Compound; Symmetry; System; Theory; Result
Rh5Sn; No. 65; -; ML-r2SCAN; spectral extent of optical hyperbolicity 0.000 eV
F2Ta9S6; No. 189; -; ML-r2SCAN; average interband ε₂ between 800 and 2500 nm 18.1
Ta2VO3(AsO4)3; Cc; -; ML-HSE06; optical polarizability 33.6 Å³ per formula unit
CaY2TiO6; No. 63; for T = 300 K; ML-r²SCAN+U; median lifetime of heat-carrying phonons 8.3 ps
Ba2Rh6SnMg; No. 115; -; ML-r2SCAN; mean sound velocity v_m 2.38 km/s
BaZrMoN4; No. 1; for T = 300 K; ML-r2SCAN; κ-weighted median phonon speed 2.32 km/s
Ca3SnBi4; No. 31; -; ML-r²SCAN+rVV10; plasma frequency along the direction where it is highest 3.37 eV
Al4CdAg8F22; No. 2; -; ML-r2SCAN; first-order pressure coefficient of the electronic gap -3 meV/GPa
MgGeAsP; I212121; at 300 K; ML-r²SCAN+rVV10; κ-weighted median phonon speed 2.77 km/s
Tm2Al3Cu4Ge4; No. 71; -; ML-r2SCAN; ρ_calc 7.54 g cm⁻³
RbLiSeF6; No. 149; -; ML-r²SCAN+SOC; spin splitting ΔE_VB 1.65 meV
Sc6Cr2CoN3; No. 166; -; ML-r2SCAN; C11 239 GPa